Estimated by a model fitted to DFT

ML-r2SCAN+rVV10 gives B35 CoSn (20-21) on top of cubic Laves phase ZrW2 (111) an interface separation energy of 4.21 J/m².
ML-r2SCAN+rVV10 gives Fm-3m NdTe(100) on Fm-3m Rb2PtCl6(100) (remark: this method failed a lab check: work of separation) an interface separation energy of 0.36 J/m².
ML-r2SCAN+rVV10 gives Fm-3m ZrC(100) on I4/mmm Ca4Sb2O(001) (remark: this method failed a lab check: work of separation) an interface separation energy of 0.84 J/m².
ML-r2SCAN+rVV10 predicts that the interface between Pd (111) and LaB6 (111) (calcium hexaboride type) (remark: this method has passed no lab check, and failed one on pairs that react) has a work of interfacial separation per unit area of 2.96 J/m².
ML-r2SCAN+rVV10 predicts that hexagonal close-packed Lu (10-11) on top of cubic ScNiSb (110) (remark: this method failed a lab check: work of separation) has an interface separation energy of 2.47 J/m².
ML-r2SCAN+rVV10 predicts that Fd-3m NdMg2(110) on P63/m Ti3Se4(10-10) has an interface separation energy of 1.72 J/m².
ML-r2SCAN+rVV10 gives orthorhombic AuSn4 (010) on top of orthorhombic VB (010) an interface separation energy of 3.2 J/m².
ML-r2SCAN+rVV10 predicts that tetragonal Ta2B (001) on top of cubic HfN (100) has an interface separation energy of 2.94 J/m².
ML-r2SCAN+rVV10 gives the interface between K (110) and V2C (111) (ζ-Fe2N type) (remark: this method has passed no lab check, and failed one on pairs that react) a work of interfacial separation per unit area of 0.96 J/m².
ML-r2SCAN+rVV10 gives orthorhombic RuB2 (110) on top of trigonal Ta2C (0001) an interface separation energy of 5.76 J/m².
ML-r2SCAN+rVV10 gives hexagonal MoN (10-10) on top of face-centered cubic Pb (100) an interface separation energy of 1.24 J/m².
ML-r2SCAN+rVV10 predicts that CsCl-type VTc (111) on top of cubic Laves phase HfMo2 (110) has an interface separation energy of 5.52 J/m².
ML-r2SCAN+rVV10 predicts that orthorhombic Cr3C2 (001) on top of half-Heusler LiAlSi (110) (remark: this method failed a lab check: work of separation) has an interface separation energy of 2.83 J/m².
ML-r2SCAN+rVV10 gives hexagonal Ho (10-10) on top of orthorhombic Sr3Sn2O7 (100) (remark: this method failed a lab check: work of separation) an interface separation energy of 1.4 J/m².
ML-r2SCAN+rVV10 predicts that hexagonal Ru7B3 (11-20) on top of D03 LaMg3 (111) has an interface separation energy of 3.83 J/m².
ML-r2SCAN+rVV10 predicts that TaN (10-10) (P-62m) on top of monoclinic Ta6S (001) has an interface separation energy of 4.44 J/m².
ML-r2SCAN+rVV10 predicts that cubic CaS (100) on top of orthorhombic BaB2Se6 (001) has an interface separation energy of 0.28 J/m².
ML-r2SCAN+rVV10 gives P-62m TaN(11-20) on P42/mnm CoGa3(001) an interface separation energy of 2.37 J/m².
ML-r2SCAN+rVV10 gives the interface between Ca (001) and TiAl-terminated Ti3AlC (001) (antiperovskite type) (remark: this method has passed no lab check, and failed one on pairs that react) a work of interfacial separation per unit area of 1.47 J/m².
ML-r2SCAN+rVV10 gives orthorhombic Hf3AlN (010) on top of orthorhombic SrCaGe (100) (remark: this method failed a lab check: work of separation) an interface separation energy of 1.64 J/m².
ML-r2SCAN+rVV10 predicts that rutile-type IrO2 (100) on top of cubic Nb3Pt (110) has an interface separation energy of 5.56 J/m².
ML-r2SCAN+rVV10 predicts that cubic CoAl (110) on top of fluorite-type RaF2 (111) (remark: this method failed a lab check: work of separation) has an interface separation energy of 0.94 J/m².
ML-r2SCAN+rVV10 gives orthorhombic VB (111) on top of tetragonal CoSn2 (100) an interface separation energy of 1.97 J/m².
ML-r2SCAN+rVV10 gives I4/mmm Gd2BiO2(001) on P-6m2 WN(0001) an interface separation energy of 4.73 J/m².
ML-r2SCAN+rVV10 predicts that hexagonal Pt2Ge (10-10) on top of rhombohedral BaNiF6 (10-10) (remark: this method failed a lab check: work of separation) has an interface separation energy of 1.1 J/m².
ML-r2SCAN+rVV10 predicts that tetragonal Mo2N (100) on top of tetragonal Sr2Nb5O9 (001) has an interface separation energy of 2.73 J/m².
ML-r2SCAN+rVV10 gives orthorhombic BaPdS2 (010) on top of rhombohedral YOF (0001) an interface separation energy of 0.37 J/m².
ML-r2SCAN+rVV10 gives cubic NbO (100) on top of face-centered cubic Pb (111) an interface separation energy of 2.1 J/m².
ML-r2SCAN+rVV10 gives I41md NbP(001) on C2/m MgV2O6(001) (remark: this method failed a lab check: work of separation) an interface separation energy of 2.75 J/m².
ML-r2SCAN+rVV10 gives cubic CeO2 (111) on top of trigonal PtS2 (0001) an interface separation energy of 0.39 J/m².
ML-r2SCAN+rVV10 predicts that hexagonal Zr (10-10) on top of orthorhombic NiGe (011) has an interface separation energy of 4.62 J/m².
ML-r2SCAN+rVV10 predicts that orthorhombic BaPd (010) on top of ε-GaSe (0001) (remark: this method failed a lab check: work of separation) has an interface separation energy of 0.6 J/m².